Estimated by a model fitted to DFT

Fd-3m YRh2(100) on P63/mcm Ta5N6(10-10) / surrogate r2SCAN+rVV10 / separation work: 4.1 J/m2
cubic Ir(100) on cubic NaCl(110) / surrogate r2SCAN+rVV10 (remark: this method failed a lab check: work of separation) / separation work: 0.72 J/m2
P4/nmm PrOCl(001) on Pm-3m SrTiO3(110) / surrogate r2SCAN+rVV10 / separation work: 0.72 J/m2
tetragonal Y2BiO2(103) on trigonal La2O3(01-11) / surrogate r2SCAN+rVV10 (remark: this method failed a lab check: work of separation) / separation work: 1.12 J/m2